Output of a DFT surrogate for known or invented materials

AmCrO4Cl (space group C2/m, monoclinic); ML-DFT (r2SCAN); formation enthalpy -2.4 eV/atom
NbCaP (space group Pnma, orthorhombic); ML-DFT (r2SCAN); formation enthalpy -0.9 eV/atom
Cs2YCuP2 (space group P-4m2); ML-DFT (r2SCAN); formation enthalpy -0.8 eV/atom
CoIrS4 (space group P21/c, monoclinic); ML-DFT (r2SCAN); formation enthalpy -0.5 eV/atom
ordered BeAl2Sn0.5Ge0.5As4 (space group P-42m, tetragonal); ML-DFT (r2SCAN); formation enthalpy -0.4 eV/atom
Na3Al2InSb12 (space group P-1, triclinic); ML-DFT (r2SCAN); formation enthalpy -0.2 eV/atom
Zr2TiNi2 (space group Imm2); ML-DFT (r2SCAN); formation enthalpy -0.3 eV/atom
Y6Pd5Au (space group Immm); ML-DFT (r2SCAN); formation enthalpy -0.9 eV/atom
Ba4NaN3 (space group P2/m, monoclinic); ML-r²SCAN+rVV10; formation enthalpy -0.5 eV/atom
TiNbTe4 (space group P2/m, monoclinic); ML-r²SCAN+rVV10; formation enthalpy -0.7 eV/atom
Mg18Si6Sn3Sb3W2 (space group Cm); ML-DFT (r2SCAN); formation enthalpy -0.1 eV/atom
WCo2B4 (space group Pmm2, orthorhombic); ML-DFT (r2SCAN); formation enthalpy -0.3 eV/atom
La3BiN (space group P3, trigonal); ML-r²SCAN+rVV10; formation enthalpy -1.2 eV/atom
Y3Zn23Ni3Ag3Pd18 (space group Immm, orthorhombic); ML-DFT (r2SCAN); formation enthalpy -0.5 eV/atom
Zr3MnB8 (space group P6/mmm, hexagonal); ML-DFT (r2SCAN); formation enthalpy -0.8 eV/atom
ScInMoO6 (space group Pnc2, orthorhombic); ML-r²SCANh; formation enthalpy -2.5 eV/atom